Neither calculated nor measured, every value below is a machine-learned model's estimate of what the named method would find. Some random noise has been added.

Estimated r²SCAN+rVV10 predicts the film-substrate work of separation (including relaxation, with the impurity remaining on the surface where it is more stable) for a film of W(110) on TaN-terminated Ta2N(10-11) with silicon at a dose of 9.2e14 cm^-2 at the interface (remark: this method has passed no lab check, and failed one on pairs that react) to be 3.2 J/m².
The estimated HSE06 result for the association energy (energy released on pairing) for neutral pair from neutral constituents of a pair made of an interstitial F atom and an interstitial C atom in zircon-type HfSiO₄ is about 3.05 eV.
Applied to Cd on Si's site next to Ta on Si's site in zinc-blende SiGe (F-43m, an ordered alloy), estimated HSE06 gives the binding energy Eb (neutral pair from neutral constituents, energy cost of separating the pair) as 1.5 eV.
The estimated HSE06 result for the pairing energy (energy cost of separating the pair) for neutral pair from neutral constituents of a Na interstitial defect complexed with a vanadium atom occupying an Al lattice site in corundum (alumina) is 1.4 eV.
Our estimated HSE06 estimate of the pair binding energy (neutral defects, energy cost of separating the pair) for Mn on Cd's site next to interstitial Ag in zinc-blende CdTe (F-43m) is 0.6 eV.
